Surrogate-model predictions

Calculations on As occupying one O site and a vacancy on the Zr sublattice side by side in monoclinic ZrO2 in P21/c with surrogate HSE06 yield a charge-conserving binding energy for As_O(+1) + v_Zr(-4) → As_O–v_Zr(-3) of 3.02 eV.
Calculations on interstitial Al next to interstitial Na in rhombohedral perovskite LaAlO3 with ML-HSE06 yield a binding energy at E_F = the valence band's top of -0.28 eV.
With ML-estimated HSE06, we obtain for Sr on the Hf sublattice in the first coordination shell of substitutional Mo on the Hf site in monoclinic HfO2 a binding energy for E_F pinned at mid-gap of 0.94 eV.
Calculations on substitutional Hf on the Al site next to the Na interstitial in wurtzite AlN in P63mc with ML-predicted HSE06 yield a binding energy for Hf_Al(-1) + Na_i(+1) → Hf_Al–Na_i(0) of 1.3 eV.
With ML-predicted HSE06, we obtain for the Li_Ga-V_Ga pair in wurtzite GaN a binding energy of the 0 complex of 1.72 eV.
With estimated HSE06, we obtain for Mg substituting for In next to Cu at an interstitial site in bixbyite In2O3 in Ia-3 a neutral complex dissociation energy of 2.67 eV.
Calculations on a single F atom replacing C with the C_i defect as its nearest neighbour in 4H-SiC in P63mc with ML-estimated HSE06 yield a binding energy (positive if they attract) (Fermi level at the conduction band's bottom) of 4.42 eV.
Calculations on a single P atom replacing W and F occupying one Se site on neighbouring sites in bulk 2H-WSe2 with ML-estimated HSE06 yield a stabilization energy of the pair in F_Se(0) + P_W(-1) → F_Se–P_W(-1) of 0.5 eV.
Calculations on the H interstitial in the first coordination shell of K substituting for Zr in Hf0.5Zr0.5O2 in hafnia's polar orthorhombic form, with Hf and Zr in alternate (001) planes with ML-predicted HSE06 yield a binding energy (positive if they attract) (Fermi level at the conduction band's bottom) of 0.32 eV.
Calculations on C on the Ti site next to Zn at a Sr site in tetragonal SrTiO3 with estimated HSE06 yield a charge-neutral pair binding energy of 0.31 eV.
Calculations on the Mg_C substitutional defect immediately neighbouring Ga occupying one C site in diamond with ML-HSE06 yield a binding energy for Ga_C(-1) + Mg_C(+1) → Ga_C–Mg_C(0) of 4.27 eV.
With surrogate HSE06, we obtain for a complex of a single N atom replacing O and one N atom in place of a host O atom at nearest-neighbour separation in rutile SnO2 a binding energy (positive if they attract) (between neutral defects) of 0.32 eV.
Calculations on a pair made of lithium at an interstitial site and vanadium at an interstitial site in sinoite (Si₂N₂O) with ML-estimated hybrid DFT (HSE06) yield a pairing energy for Liᵢ (q = +1) + vanadiumᵢ (q = -1) -> (Liᵢ–vanadiumᵢ) (q = 0) (energy released on pairing) of 2.02 eV.
Calculations on the Ga_Al-La_Al complex in zinc-blende AlAs with ML-estimated HSE06 yield a binding energy with the Fermi level at mid-gap of 0.05 eV.
Calculations on carbon on the silicon site next to tin at a silicon site in β-Si3N4 with ML-estimated HSE06 yield a binding energy (positive if they attract) (between neutral defects) of 0.45 eV.
With ML-HSE06, we obtain for N on the O site next to a Sr atom occupying a Ge site in hexagonal GeO2 a binding energy when E_F lies at mid-gap of 1.44 eV.
With ML-HSE06, we obtain for a missing N atom paired with a Li interstitial in h-BN a binding energy (positive if they attract) (v_N(-1) + Li_i(+1) → v_N–Li_i(0)) of 3.03 eV.
With ML-predicted HSE06, we obtain for palladium at a silicon site paired with a nickel interstitial in silicon a binding energy (positive if they attract) (Pd_Si(+1) + Ni_i(0) → Pd_Si–Ni_i(+1)) of 0.41 eV.
With ML-estimated HSE06, we obtain for F on P's site next to O on P's site in zinc-blende InP a binding energy of the complex formed via F_P(+2) + O_P(+1) → F_P–O_P(+3) of -0.13 eV.
Calculations on beryllium in place of one germanium atom paired with a carbon atom at an interstitial site in germanium with ML-estimated HSE06 yield a binding energy (Fermi level at the valence band's top) of 1.75 eV.
With ML-estimated HSE06, we obtain for Ba on Ge's site next to Na on Ge's site in zinc-blende SiGe (an ordered alloy) a pair binding energy at total charge -2 of 0.94 eV.
Calculations on the In_Ga substitutional defect paired with F substituting for As at nearest-neighbour distance in zinc-blende GaAs with ML-HSE06 yield a fixed-charge binding energy for F_As(+2) + In_Ga(0) → F_As–In_Ga(+2) of 0.32 eV.
Calculations on an interstitial F atom with the K-on-Al substitution as its nearest neighbour in alpha-Al2O3 in R-3c with ML-HSE06 yield a neutral binding energy of 1.68 eV.
With ML-HSE06, we obtain for the Ta_Ga substitutional defect and the Zn_Ga substitutional defect on neighbouring sites in CuAu-I ordered InGaAs2 in P-4m2 (an ordered alloy) an energy lowering upon pairing, Ta_Ga(+1) + Zn_Ga(-1) → Ta_Ga–Zn_Ga(0) of 0.32 eV.